Approximate values: calculated results with some random noise added.

For Zr migration by the vacancy mechanism in Cu (Fm-3m, fcc, on Cu's site, paired with a vacancy of Cu), the approximate r²SCAN monovacancy formation energy is 1.53 eV.
Here the monovacancy formation energy for vacancy-mediated Au diffusion on the Ir sublattice in Ir is given by approximate r²SCAN as about 1.5 eV.
Using approximate r²SCAN, we find that the monovacancy formation energy for vacancy-mediated In diffusion on the W sublattice in W is 4.30 eV.
The approximate r²SCAN data give the monovacancy formation energy for vacancy-mediated Ni diffusion on the Ta sublattice in bcc Ta (Im-3m) as about 3.1 eV.
The approximate r²SCAN data give the monovacancy formation energy for Al migration by the vacancy mechanism in Mo (Im-3m, bcc, on Mo's site, paired with a vacancy of Mo) as about 2.77 eV.
According to approximate r²SCAN, the monovacancy formation energy for vacancy-mediated Ti diffusion on the Cu sublattice in Cu equals about 0.96 eV.
Based on approximate r²SCAN, the monovacancy formation energy for vacancy-mediated Mg diffusion on the Ni sublattice in Ni is estimated at 1.01 eV.
The predicted monovacancy formation energy for vacancy-mediated Ti diffusion on the Au sublattice in Au, using approximate r²SCAN, is 0.1 eV.
The approximate r²SCAN data give the monovacancy formation energy for vacancy-mediated Pd diffusion on the Pt sublattice in Pt as 0.71 eV.
